Estimates, from a fitted model

Columns: ML-estimated band gap [eV]; ML-estimated Debye temperature [kelvin]; ML-estimated indentation hardness [GPa]
Ba$_2$YPO$_6$ is 5.83 482 8.8
LiGa(SiSe$_3$)$_2$ is 2.88 233 3.50
Rb0.98Cs0.02Cl (Fm-3m) is 8.33 166 0.107
Cs$_2$P$_2$PtSe$_6$ is 1.55 131 1.21
SnH$_5$GeCl$_{2.6}$Br$_{0.4}$N$_2$ is 3.36 198 1.05
KLaGa$_6$Te$_9$Se$_2$ is 1.36 175 2.33
CdS$_{0.95}$O$_{0.05}$ is 2.34 214 1.29
NiP$_{3.6}$As$_{0.4}$ is 0.44 496 9.1
La$_3$Lu$_{0.98}$Er$_{0.02}$Se$_6$ (#58) is 1.25 230 2.48
Yb2Cd0.6Mg0.4Se4 is 1.81 197 2.48
TlBSe$_{1.5}$S$_{1.5}$ is 1.89 160 1.14
FeAg$_2$Se$_2$ is 0.74 177 0.88
LiGa$_{0.68}$In$_{0.32}$Te$_2$ is 1.82 187 1.78
TlP is 0.41 201 2.23
Si$_{0.046}$Ge$_{0.945}$Sn$_{0.0086}$Sb$_{0.0004}$ is 0.70 360 6.4
Li$_3$Al$_{0.95}$Ga$_{0.05}$P$_2$ is 2.59 552 5.3